Estimated by a model fitted to DFT

formula & theory & remark & ideal work of separation [J m⁻²] \\
\hline
P-3m1 Ta2C(10-10) on Fm-3m Co2MnSi(111) & ML-r²SCAN+rVV10 & - & 5.2 \\
Ru(0001) (P63/mmc)/SmSF(001) (P4/nmm) & ML-r²SCAN+rVV10 & this method failed a lab check: work of separation & 2 \\
PrPt2(111) (Fd-3m)/CaF2(110) (Fm-3m) & ML-r²SCAN+rVV10 & this method failed a lab check: work of separation & 1 \\
Rh2P(111) (Fm-3m)/AuSn4(010) (Ccce) & ML-r²SCAN+rVV10 & - & 1.9 \\
CoGa3(100) (P42/mnm)/TlInTe2(211) (I4/mcm) & ML-r²SCAN+rVV10 & this method failed a lab check: work of separation & 0.9 \\
Pm-3m ScPt3(100) on Pm-3m SmRh(100) & ML-r²SCAN+rVV10 & - & 4.2 \\
HfS2(0001) (P-3m1)/Cu2HgSiTe4(103) (I-42m) & ML-r²SCAN+rVV10 & - & 0.3 \\
TmAu(111) (Pm-3m)/KErTe2(0001) (R-3m) & ML-r²SCAN+rVV10 & this method failed a lab check: work of separation & 0.9 \\
CuAu3(111) (Pm-3m)/LaRu2(111) (Fd-3m) & ML-r²SCAN+rVV10 & - & 2.7 \\
ThSe2(100) (Pnma)/Te(10-10) (P3121) & ML-r²SCAN+rVV10 & - & 0.2 \\
I-4 ZnGa2Se4(100) on P4/nmm WO3(001) & ML-r²SCAN+rVV10 & - & 0.2 \\
WP2(010) (Cmc21)/Ta2N(10-10) (P-31m) & ML-r²SCAN+rVV10 & - & 3 \\
Sr4P2O(001) (I4/mmm)/ZnWO4(111) (P2/c) & ML-r²SCAN+rVV10 & - & 0.8 \\
HoS(100) (Fm-3m)/Ho2O2Se(01-11) (P-3m1) & ML-r²SCAN+rVV10 & this method failed a lab check: work of separation & 1.3 \\
DyH2(111) (Fm-3m)/GeSb2Te4(0001) (R-3m) & ML-r²SCAN+rVV10 & this method failed a lab check: work of separation & 1 \\
Zn(0001) on HfC(110) (rock salt structure) & ML-r²SCAN+rVV10 & this method has passed no lab check, and failed one on pairs that react & 3.1 \\